Estimates, from a fitted model

Columns: ML-estimated lattice constant c [nm]; ML-estimated melting point [K]
MnWS3 [R-3] 1.75 1489
OZnZr [P6_3/mmc, hexagonal] 1.15 1856
Na2BaV4O12 [P4/nbm, tetragonal] 0.77 1037
PrPd4Sn6 [I-42m, tetragonal] 0.96 1213
SrCuSi [P6_3/mmc, hexagonal] 1.06 1251
Ba3Tb4S9 [R3, rhombohedral] 2.69 1960
HfSnCuAs [P4/nmm, tetragonal] 0.99 1412
Sr2MgAg2Se2O2 [I4/mmm, tetragonal] 1.57 1593
Sr3MnIrO7 [I4/mmm, tetragonal] 1.69 1811
NaIn3H6S2O14 [R-3m, rhombohedral] 1.84 970
AlSr3Te2 [P6_3/mmc, hexagonal] 1.20 1478
Ce0.02La0.98H0.92I2 [P63/mmc] 1.60 1111
BaSn2Ru2 [I4/mmm] 1.26 1569
BaZnTeO [P63mc] 0.98 1442
Yb0.3Y0.7H3CN3 [P6_3/m, hexagonal] 0.65 1069
Ti2PSe2 [R-3m, rhombohedral] 1.85 1546
K2Cu(SeS3)2 [R-3m, rhombohedral] 1.15 607
BaCaPF [P4/nmm, tetragonal] 1.30 1622
RbInH8N2O8 [I-42m, tetragonal] 0.90 510
Sn2Co12P7 [P-6] 0.402 1411
LaGa1.11Si0.89 [I4_1/amd, tetragonal] 1.85 1659
Ag7Si6Se13 [R3, rhombohedral] 1.11 954
GdSiNi [P4/nmm, tetragonal] 0.74 1664
ZnCoSe2O8 [P43212] 1.26 981
CeOSbS2 [P4/nmm, tetragonal] 1.35 1444
KCa2Ta3O10 [P4/mmm] 1.68 1945
Mn1.35Zn1.65WO6 [R-3, rhombohedral] 1.13 1540
BaMnCrBiO6 [R-3c, rhombohedral] 1.66 1603
Ag6W2BrO7F3 [P3m1] 0.72 840
Ti(AgP)2 [P-3m1, trigonal] 0.76 1284
Na2TiH6O6 [P-3, trigonal] 0.68 662
ZrSr2Ge2O8 [P4bm, tetragonal] 0.64 1853